# Predictions of a model fitted to DFT for real and hypothetical materials (not calculations)

Task: estimate the ML-r²SCAN result for BeAl2HfN4 in Pc, No. 7.
Answer: incompressibility 186 GPa

Q: What does ML-r2SCAN+rVV10 give for SnSbH5C4Se in C2/c, No. 15?
A: The me* is 0.69 mₑ.

Q: What does ML-r²SCAN give for a (113) slab of ZnFePt6 in P4/mmm, No. 123?
A: The work function is 5.08 eV.

Q: What does ML-r²SCAN give for largely disordered Al3Lu/amorphous HfO2 (remark: a learned potential made the glass; this method failed a lab check)?
A: The effective gate work function φm,eff is 3.49 eV.

Task: estimate the ML-HSE06 result for Pr2N2S in C2/c, No. 15 (remark: 4f levels left out).
Answer: predicted band gap 1.29 eV

Q: What does ML-r2SCAN+U+rVV10 give for Sn2VF8 in C2/m, No. 12?
A: The hole effective mass mh* is 2.85 mₑ.

Q: What does ML-r2SCAN+U give for a (11-1) slab of NaErO2 in C2/c, No. 15 (remark: 4f levels left out)?
A: The ionisation energy is 4.79 eV.

Q: What does ML-r2SCAN+rVV10 give for a hexagonal BeO (11-20)/monoclinic Ta2O5 (100) stack (remark: this method failed a lab check)?
A: The W_sep is 1.53 J/m^2.

Task: estimate the ML-r2SCAN+rVV10 result for a (010) slab of Cs2Cu2Ag in Cmmm, No. 65.
Answer: γ_surf 0.14 J/m^2

Task: estimate the ML model of the study of adsorption in HSE06 (starting from r2SCAN's structures) result for the (10-12) surface of YbCrSeO6 in P-31c.
Answer: E_ads of CO (HSE06) -0.83 eV

Task: estimate the ML-r²SCAN result for a-Hf12.6Te11Ta5.5Si3.2O67.6 (remark: a learned potential made the glass).
Answer: static relative permittivity 15.6

Q: What does ML-r2SCAN, quasi-harmonic to first order give for Zn2SiSn2Sb4 in I4mm, No. 107?
A: The αV/3 at room temperature (r2SCAN) is 14.2 10⁻⁶/K.

Q: What does ML-r2SCAN+rVV10 give for the (10-10) surface of Sc2Ta2V3Re2 in P-3m1?
A: The γ_surf is 2.53 J/m^2.

Q: What does ML-RPBE give for a (001) slab of ScNi6As2 in P4/mmm, No. 123?
A: The H adsorption energy (RPBE) is -0.07 eV.

Task: estimate the ML-r2SCAN+U result for LuCoGa2O6 in P-1, No. 2.
Answer: predicted band gap 2.26 eV

Q: What does ML-r²SCAN give for a (012) slab of MnCo3Al4 in Pm, No. 6?
A: The r²SCAN adsorption energy of O is -1.35 eV.